Estimated by a model fitted to DFT

Crystal	Case	Theory	Reaction energy gain for In_Mg(+1) + K_Mg(0) → In_Mg–K_Mg(+1) [eV]
rock-salt MgO	K-on-Mg substitution next to In substituting for Mg	ML-predicted HSE06	0.08